Surrogate-model predictions for materials that may not exist.

With ML-r2SCAN+rVV10 with HSE06 band edges, we obtain for the cubic Mg₂Si (110)/tetragonal TeO₂ (110) heterojunction a valence offset (film less substrate) of 2.6 eV.
With ML-r2SCAN with HSE06 band edges, we obtain for Nb on Hf's site in BaHfS3 (Pnma) (remark: further charges may be stable) a transition level above valence band (+1/0) of 1.4 eV.